1. rhombohedral Nd₃ScO₆ [R3̄]: ML-PBEsol total integrated IR intensity 9471 km/mol